A fitted model's guesses for possibly hypothetical materials (not simulated directly)

ML-r²SCAN run on crystalline Zn3TiN4/HfO2 stack (remark: a learned potential made the glass; this method failed a lab check) finished: effective work function = 4.06 eV